Estimated by a model fitted to DFT

1. Pd(100) (Fm-3m) on a PdAs$_{2}$(100) (Pa-3) substrate: ML-predicted r²SCAN+rVV10 work of separation per unit area 3.1 J m-2
2. Li(110) deposited on Pd$_{2}$Si(10−11): ML-predicted r²SCAN+rVV10 (remark: this method has passed no lab check, and failed one on pairs that react) interface separation energy 2.3 J m-2
3. Cd(0001) deposited on TaN-terminated ε-TaN-type TaN(11−21): ML-predicted r²SCAN+rVV10 (remark: this method has passed no lab check, and failed one on pairs that react) interface separation energy 1.7 J m-2
4. I4/mcm CuAl2(101) on C2/m Ga2O3(100): ML-predicted r²SCAN+rVV10 (remark: this method failed a lab check: work of separation) work of separation per unit area 1 J m-2
5. NbP(103) (I4$_{1}$md) on a PbTe(100) (Fm-3m) substrate: ML-predicted r²SCAN+rVV10 (remark: this method failed a lab check: work of separation) work of separation per unit area 0.7 J m-2
6. MgAu(100) (Pm-3m) on a Nb$_{3}$S$_{4}$(10-10) (P6$_{3}$/m) substrate: ML-predicted r²SCAN+rVV10 work of separation per unit area 1.7 J m-2
7. GeO$_{2}$(10-11) (P3$_{1}$21) on a Cu$_{3}$VSe$_{4}$(110) (P-43m) substrate: ML-predicted r²SCAN+rVV10 work of separation per unit area 0.7 J m-2
8. TiTe$_{2}$(0001) (P-3m1) on a PdCu$_{3}$(111) (Pm-3m) substrate: ML-predicted r²SCAN+rVV10 work of separation per unit area 1.3 J m-2
9. SrHBr(001) (P4/nmm) on an AgGaSe$_{2}$(101) (I-42d) substrate: ML-predicted r²SCAN+rVV10 work of separation per unit area 0.2 J m-2
10. SiSe$_{2}$(100) (Ibam) on a MgTi$_{2}$O$_{5}$(001) (Cmcm) substrate: ML-predicted r²SCAN+rVV10 work of separation per unit area 0.2 J m-2
11. V$_{5}$Si$_{3}$(110) (I4/mcm) on a ScNi$_{2}$(100) (Fd-3m) substrate: ML-predicted r²SCAN+rVV10 work of separation per unit area 4.5 J m-2
12. P63/mcm Zr5Si3(10-10) on Fm-3m ErAs(100): ML-predicted r²SCAN+rVV10 work of separation per unit area 2.3 J m-2
13. Ta$_{2}$C(10-10) (P-3m1) on a MoB(001) (I4$_{1}$/amd) substrate: ML-predicted r²SCAN+rVV10 work of separation per unit area 5.4 J m-2
14. Cmcm Nb2B3(010) on P63mc BeO(11-20): ML-predicted r²SCAN+rVV10 (remark: this method failed a lab check: work of separation) work of separation per unit area 1.9 J m-2
15. Pm-3n V3Ge(111) on P63/mmc Os(0001): ML-predicted r²SCAN+rVV10 work of separation per unit area 5.3 J m-2
16. CoGa$_{3}$(001) (P4$_{2}$/mnm) on an YNiSb(100) (F-43m) substrate: ML-predicted r²SCAN+rVV10 (remark: this method failed a lab check: work of separation) work of separation per unit area 2.3 J m-2
17. P63/mmc Co(10-10) on Ibam V6Si5(010): ML-predicted r²SCAN+rVV10 work of separation per unit area 4.5 J m-2
18. SrAg$_{5}$(10-10) (P6/mmm) on a CoGe(100) (C2/m) substrate: ML-predicted r²SCAN+rVV10 work of separation per unit area 1.9 J m-2
19. TiAl(101) (P4/mmm) on a SnTe(110) (Fm-3m) substrate: ML-predicted r²SCAN+rVV10 (remark: this method failed a lab check: work of separation) work of separation per unit area 1.4 J m-2
20. I-43d Sc4C3(110) on P-3m1 Ba3MgNb2O9(11-20): ML-predicted r²SCAN+rVV10 work of separation per unit area 2 J m-2
21. Fm-3m YPo(100) on P42/mnm RuO2(110): ML-predicted r²SCAN+rVV10 work of separation per unit area 3.5 J m-2
22. Ti$_{5}$Al$_{2}$C$_{3}$(0001) (R-3m) on a PtCoO$_{2}$(01-12) (R-3m) substrate: ML-predicted r²SCAN+rVV10 work of separation per unit area 5 J m-2
23. BeO$_{2}$H$_{2}$(011) (P2$_{1}$2$_{1}$2$_{1}$) on a SrS$_{2}$(001) (I4/mcm) substrate: ML-predicted r²SCAN+rVV10 work of separation per unit area 0.6 J m-2
24. Pd(100) (Fm-3m) on a CsICl$_{2}$(01-12) (R-3m) substrate: ML-predicted r²SCAN+rVV10 (remark: this method failed a lab check: work of separation) work of separation per unit area 1 J m-2